Neural-network predictions for real and hypothetical materials (not first-principles results).

| Compound | Symmetry | Method | Result |
|---|---|---|---|
| CaLu2RuO7 | P-1 | ML-HSE06 hybrid DFT | birefringence 0.228 |
| Hf$_{10}$ThIn$_2$As$_2$ | Im$\bar{3}$, #204 | ML-r2SCAN meta-GGA | Fermi-level density of states g(E$_F$) in the presence of SOC 0.77 per eV per atom |